* Pd3In8Ga intermetallic in Pm-3m, no. 221: ML-r2SCAN predicted Eg 0.00 eV
* Cr1 O24 P6 Ti2 V3 in P1, no. 1: ML-r²SCAN+U and PBEsol+U electronic dielectric constant 4.06